Estimates from a network trained on simulations for real and hypothetical materials (not simulated directly)

With ML-RPBE, we obtain for the (011) BaGa$_{2}$S$_{2}$Se$_{2}$ surface (space group #66) a ΔE_H (RPBE) of 1.03 eV.